- Ga6Nb (R-3): ML-PBEsol incompressibility 85 GPa
- BaZn2P2 (P-3m1), (0001) slab, from the bulk band edges: ML-HSE06 VBM depth below vacuum 4.80 eV
- bilayer LaOI: ML-r2SCAN+rVV10 (remark: this method failed a lab check) work of adhesion (Wad) 0.257 J/m²
- BaMnPF (P4/nmm): ML-GW (G₀W₀@r2SCAN) predicted band gap 1.82 eV